Surrogate-model predictions

Calculations on a trigonal Te(10-10)/rock-salt KH(100) stack with ML-predicted r²SCAN+rVV10 yield an interface separation energy of 0.3 J/m2.
With ML-predicted r²SCAN+rVV10, we obtain for a δ-NbN(100)/cubic LuRh<sub>2</sub>(110) stack an interface separation energy of 2.9 J/m2.
With ML-predicted r²SCAN+rVV10, we obtain for a tetragonal CrO<sub>2</sub>(110)/cubic CsCl(110) stack (remark: this method failed a lab check: work of separation) an interface separation energy of 0.4 J/m2.
With ML-predicted r²SCAN+rVV10, we obtain for a tetragonal BaNb<sub>4</sub>O<sub>6</sub>(001)/half-Heusler LiZnP(110) stack (remark: this method failed a lab check: work of separation) an interface separation energy of 0.9 J/m2.